Machine-learning estimates, not calculations

At the surrogate r2SCAN+rVV10 level, IrSi(101)/CuS$_2$(100) shows a separation work of 1.3 J/m2.

At the surrogate r2SCAN+rVV10 level, Al(001) on top of Ti$_2$N(111) (remark: this method has passed no lab check, and failed one on pairs that react) shows an ideal work of separation (W$_{sep}$) of 2.8 J/m2.

At the surrogate r2SCAN+rVV10 level, NdCd(100)/Gd$_3$NbO$_7$(010) (remark: this method failed a lab check: work of separation) shows a separation work of 1.8 J/m2.

At the surrogate r2SCAN+rVV10 level, P-3m1 Ti2O(0001) on R3m RbIO3(11-20) (remark: this method failed a lab check: work of separation) shows a separation work of 6.9 J/m2.

At the surrogate r2SCAN+rVV10 level, Pnma PtGe(001) on P63/mmc Ru(10-10) shows a separation work of 3.5 J/m2.

At the surrogate r2SCAN+rVV10 level, Ir(111) on top of NaF(001) (remark: this method failed a lab check: a work of adhesion's change between two substrates) shows an ideal work of separation (W$_{sep}$) of 0.5 J/m2.

According to surrogate r2SCAN+rVV10, TiC(100)/ZnSe$_2$(100) (remark: this method failed a lab check: work of separation) has a separation work of 1.2 J/m2.

At the surrogate r2SCAN+rVV10 level, Ti$_9$Se$_2$(010)/InTaO$_4$(11$\bar{1}$) (remark: this method failed a lab check: work of separation) shows a separation work of 2.2 J/m2.

At the surrogate r2SCAN+rVV10 level, tetragonal HfO$_2$(001)/RbDyO$_2$(0001) shows a separation work of 0.3 J/m2.

At the surrogate r2SCAN+rVV10 level, GeSb$_2$Te$_4$(0001)/TlCl(110) shows a separation work of 0.3 J/m2.

At the surrogate r2SCAN+rVV10 level, P-3m1 Zr5Te6(11-20) on Im-3m Ta(110) shows a separation work of 2.8 J/m2.

At the surrogate r2SCAN+rVV10 level, TaSi$_2$(10$\bar{1}$0)/AlF$_3$(01$\bar{1}$2) (remark: this method failed a lab check: work of separation) shows a separation work of 0.8 J/m2.

According to surrogate r2SCAN+rVV10, TmIn$_3$(110)/ScNiBi(110) (remark: this method failed a lab check: work of separation) has a separation work of 2.3 J/m2.

At the surrogate r2SCAN+rVV10 level, Sr(10$\bar{1}$0)/Nb$_3$Pt(100) shows a separation work of 2.2 J/m2.

According to surrogate r2SCAN+rVV10, HoS(100)/NbAs(001) has a separation work of 2.4 J/m2.

According to surrogate r2SCAN+rVV10, R3m NiS(02-21) on Fm-3m Ac(111) has a separation work of 3.1 J/m2.

At the surrogate r2SCAN+rVV10 level, Fd-3m LaNi2(100) on I4/mmm TiGa3(112) shows a separation work of 3 J/m2.

According to surrogate r2SCAN+rVV10, Nb$_3$Te(100)/PtGe$_2$(010) has a separation work of 3 J/m2.

According to surrogate r2SCAN+rVV10, Sc$_5$Si$_3$(10$\bar{1}$0)/V$_3$Sb(110) has a separation work of 4.2 J/m2.

According to surrogate r2SCAN+rVV10, NdMg$_2$(111)/Be$_2$C(111) (remark: this method failed a lab check: work of separation) has a separation work of 1.3 J/m2.

At the surrogate r2SCAN+rVV10 level, Fm-3m TiN(100) on Pm-3m YPd3(100) shows a separation work of 2.7 J/m2.

At the surrogate r2SCAN+rVV10 level, SrMg(110)/hexagonal BN(0001) (remark: this method failed a lab check: work of separation) shows a separation work of 0.4 J/m2.

According to surrogate r2SCAN+rVV10, Na(111)/Au$_2$O$_3$(010) (remark: this method failed a lab check: work of separation) has a separation work of 3.8 J/m2.

According to surrogate r2SCAN+rVV10, P4/mmm CoPt(001) on P-3m1 La2O3(0001) (remark: this method failed a lab check: work of separation) has a separation work of 1.6 J/m2.

According to surrogate r2SCAN+rVV10, PdCoO$_2$(01$\bar{1}$2)/NiGe(101) has a separation work of 2.3 J/m2.

At the surrogate r2SCAN+rVV10 level, ZrTe(10$\bar{1}$0)/RbGeI$_3$(110) (remark: this method failed a lab check: work of separation) shows a separation work of 0.2 J/m2.

According to surrogate r2SCAN+rVV10, Cs(110)/CsCuO(100) (remark: this method failed a lab check: work of separation) has a separation work of 0.4 J/m2.

According to surrogate r2SCAN+rVV10, CoPt(101)/Ti$_8$C$_5$(01$\bar{1}$5) has a separation work of 3 J/m2.

According to surrogate r2SCAN+rVV10, BaCO$_3$(001)/BaPbO$_3$(110) has a separation work of 0.8 J/m2.

At the surrogate r2SCAN+rVV10 level, LaNi$_2$(111)/SrMg$_2$As$_2$(0001) (remark: this method failed a lab check: work of separation) shows a separation work of 1.2 J/m2.

At the surrogate r2SCAN+rVV10 level, ScPdSb(110)/TiO$_2$(110) [P4$_2$/mnm] shows a separation work of 1.7 J/m2.

According to surrogate r2SCAN+rVV10, Sr(111) on top of Mg-terminated MgB$_2$(0001) (remark: this method has passed no lab check, and failed one on pairs that react) has an ideal work of separation (W$_{sep}$) of 1.1 J/m2.